Output of a DFT surrogate for possibly hypothetical materials (not calculations).

Crystal & Space group & Theory & Result \\
\hline
Mg4P6ON12 & I-43m & ML-r²SCAN & binding energy E_pol of a hole polaron 318 meV \\
La3As2Te & P-3m1 & ML-r²SCAN+rVV10 & cohesive energy with SOC 5.37 eV/atom \\